Formula	Space group	Theory	σ_abs/V for a small spherical nanoparticle in water at λ = 700–1350 nm [μm²/μm³]
Sn₄InIr₃Sr₂	P4̄m2, no. 115	ML-DFT-r2SCAN	6.48
scandium antimonide	Pmma, no. 51	ML-DFT-r2SCAN	4.70
W₃Ca₂Ge₅	C2/c, no. 15	ML-DFT-r2SCAN	4.75
Y8P3Se5	R-3m	ML-r2SCAN+rVV10	19.7
Au₆Ru₂Ga₅Gd	C2, no. 5	ML-DFT-r2SCAN	4.51
GaPtMg₂	P6₃/mmc, no. 194	ML-DFT-r2SCAN	6.01
Pd₃Ca₂Si₅	Ibam, no. 72	ML-DFT-r2SCAN	6.07
AlRuNiCo	I4̄m2, no. 119	ML-DFT-r2SCAN	4.25